These calculated values have been blurred a little, so none is exact.

System: a pair made of arsenic replacing nitrogen and arsenic replacing nitrogen in alpha-gallium nitride; functional: approximate HSE06 hybrid DFT; binding energy (positive if they attract) (Fermi level at mid-gap): 0.37 eV.
For a system consisting of a pair made of oxygen replacing sulfur and nitrogen replacing sulfur in 2H-tungsten disulfide (P6$_3$/mmc, No. 194), the approximate HSE06 hybrid DFT binding energy (positive if they attract) (Fermi level at mid-gap) is -0.28 eV.
We report the approximate HSE06 hybrid DFT binding energy (positive if they attract) (Fermi level at the conduction band's bottom) for a pair made of lithium replacing gallium and calcium replacing gallium in beta-gallium oxide as -1.02 eV.
Approximate HSE06 hybrid DFT | a pair made of a missing germanium atom and boron replacing silicon in zinc blende Si$_{0.5}$Ge$_{0.5}$ (F$\bar{4}$3m, No. 216, an ordered alloy) (remark: B_Si–v_Ge(-2) can rearrange into a lower defect; B_Si(-1) can rearrange into a lower defect; v_Ge(-3) can rearrange into a lower defect) | binding energy (positive if they attract) (Fermi level at the conduction band's bottom) | about -0.98 eV
This section concerns a pair made of a missing oxygen atom and gallium replacing tin in rutile tin dioxide (P4$_2$/mnm, No. 136), whose binding energy (positive if they attract) (Ga_Sn(-1) + v_O(+2) → Ga_Sn–v_O(+1)) in approximate PBE0 is about 1.85 eV.
Note on a pair made of tellurium replacing arsenic and indium replacing gallium in zinc blende gallium arsenide (F$\bar{4}$3m, No. 216): binding energy (positive if they attract) (In_Ga(0) + Te_As(+1) → In_Ga–Te_As(+1)) with approximate r2SCAN meta-GGA is -0.04 eV.
The approximate HSE06 hybrid DFT value of the binding energy (positive if they attract) (Au_Si(-1) + Na_i(+1) + 2 e⁻ → Au_Si–Na_i(-2)) for a pair made of sodium in an interstitial position and substitutional gold in diamond cubic silicon (Fd$\bar{3}$m, No. 227) is 1.3 eV.
The value we adopt for the approximate HSE06 hybrid DFT binding energy (positive if they attract) (O_N(-1) + S_N(+1) → O_N–S_N(0)) of a pair made of sulfur replacing nitrogen and oxygen replacing nitrogen in c-boron nitride is 1.2 eV.
If you need the binding energy (positive if they attract) (C_O(+4) + S_O(+2) → C_O–S_O(+6)) for C on O's site next to S on O's site in β-Ga2O3 (C2/m) (remark: C_O–S_O(+6) may not be converged; the host may rearrange around C_O–S_O(+6)), approximate r2SCAN meta-GGA gives about -1.13 eV.
With approximate r2SCAN meta-GGA, the binding energy (positive if they attract) (Sr_Hf(+1) + Ti_Hf(0) → Sr_Hf–Ti_Hf(+1)) for a pair made of titanium replacing hafnium and strontium replacing hafnium in ordered Hf$_{0.5}$Zr$_{0.5}$O$_2$ (Pc, No. 7, an ordered alloy) (remark: the host may rearrange around Sr_Hf–Ti_Hf(+1); a lower state of Sr_Hf–Ti_Hf(+1) may be missing; the host may rearrange around Sr_Hf(+1)) is about 0.8 eV.
Applied to a pair made of hydrogen in an interstitial position and nitrogen replacing oxygen in wurtzite zinc oxide, approximate r2SCAN meta-GGA gives the binding energy (positive if they attract) (N_O(-1) + H_i(+1) → N_O–H_i(0)) as 1.45 eV.
The value we adopt for the approximate HSE06 hybrid DFT binding energy (positive if they attract) (La_Hf(-1) + v_O(-1) → La_Hf–v_O(-2)) of a pair made of a missing oxygen atom and lanthanum replacing hafnium in hafnon (hafnium silicate) is 0.4 eV.
